A fitted model's guesses for known or invented materials (not first-principles results).

With ML-r²SCAN, we obtain for rhombohedral sodium hexafluoroantimonate (NaSbF6) in R-3, no. 148 an intensity of the strongest infrared line of 489 km/mol.
With ML-r2SCAN and HSE06, we obtain for monoclinic lithium trifluoroberyllate (LiBeF3) in C2/c, no. 15 an intensity of the strongest infrared line of 426 km/mol.
With ML-r²SCAN, we obtain for tetragonal Cs2SrH4 in I4/mmm, no. 139 an intensity of the strongest infrared line of 4939 km/mol.
Calculations on orthorhombic TbYBi10S18 in Pca21, no. 29 with ML-r²SCAN yield an intensity of the strongest infrared line of 3566 km/mol.
With ML-r2SCAN+rVV10 and r2SCAN, we obtain for BaCa4Se5 in C2/m an intensity of the strongest infrared line of 679 km/mol.
Calculations on CsLi7H24Ir3Os in P21 with ML-r²SCAN yield an intensity of the strongest infrared line of 2983 km/mol.
Calculations on orthorhombic Na3Sr2Tl3Ag4Br20 in C2221, no. 20 with ML-r2SCAN+rVV10 and r2SCAN yield an intensity of the strongest infrared line of 341 km/mol.
Calculations on Y11RuF36 in P1 with ML-r²SCAN yield an intensity of the strongest infrared line of 1518 km/mol.